Estimates for ideal, clean interfaces

ScB12 (110) on a RuAl (110) substrate by surrogate r2SCAN+rVV10 → W_sep 4.76 J m-2
CuTe (001) on a SrSb2O6 (10-11) substrate by surrogate r2SCAN+rVV10 (remark: this method failed a lab check: work of separation) → W_sep 0.29 J m-2
RuO2 (110) (rutile type) with a Bi (0001) overlayer by surrogate r2SCAN+rVV10 (remark: this method has passed no lab check, and failed one on pairs that react) → W_sep 0.91 J m-2
Pm-3m ZrRh3(110) on Fm-3m LaMg3(110) by surrogate r2SCAN+rVV10 → W_sep 3.87 J m-2
FeSe2 (001) on a CaZnF4 (101) substrate by surrogate r2SCAN+rVV10 → W_sep 0.75 J m-2
Ti3AlC (110) on an InGaP2 (112) [zincblende (110)] substrate by surrogate r2SCAN+rVV10 (remark: this method failed a lab check: work of separation) → W_sep 3.11 J m-2
TiTc (110) on a Sr (10-11) substrate by surrogate r2SCAN+rVV10 → W_sep 1.81 J m-2
Ti3O (0001) on a HgPo (100) substrate by surrogate r2SCAN+rVV10 → W_sep 2.95 J m-2